CsAlO2 (space group R-3m) / ML-r²SCAN+rVV10 / formation enthalpy: -2.63 eV/atom
Sr6Sc7NCl8 (space group P4/mmm) / ML-DFT (r2SCAN) / formation enthalpy: -1.60 eV/atom
S1 Zn1 Zr3 (space group #63) / ML-DFT (PBEsol) / formation enthalpy: -0.91 eV/atom
Ba3 O1 Te2 (space group #15) / ML-r²SCAN+rVV10 / formation enthalpy: -2.33 eV/atom
Ag2 Cs5 I3 O2 (space group #1) / ML-r²SCAN+rVV10 / formation enthalpy: -1.32 eV/atom
Ca2SrUO6 (space group P21/c) / ML-r²SCAN+rVV10 / formation enthalpy: -3.40 eV/atom
Mn2 O7 Y2 (space group #160) / ML-DFT (r2SCAN) / formation enthalpy: -2.88 eV/atom
GaPOS3 (space group P1) / ML-DFT (r2SCAN) / formation enthalpy: -0.91 eV/atom
BaSrGe4 (space group Immm) / ML-DFT (PBEsol) / formation enthalpy: -0.51 eV/atom
Ag1 Al1 C2 Zr4 (space group #38) / ML-DFT (r2SCAN) / formation enthalpy: -0.64 eV/atom
Br4 Cs2 Sr1 (space group #139) / ML-r²SCANh / formation enthalpy: -2.21 eV/atom
Mg4 Mn6 O15 Rb1 (space group #229) / ML-DFT (r2SCAN) / formation enthalpy: -2.34 eV/atom
WMg4Zn3 (space group I4/mcm) / ML-DFT (r2SCAN) / formation enthalpy: 0.07 eV/atom
Au7 Ti9 (space group #2) / ML-DFT (r2SCAN) / formation enthalpy: -0.36 eV/atom
Ca2Pd2Al (space group Fdd2) / ML-DFT (r2SCAN) / formation enthalpy: -0.76 eV/atom
SrPd (space group P63/mmc) / ML-vdW-DF-cx / formation enthalpy: -0.53 eV/atom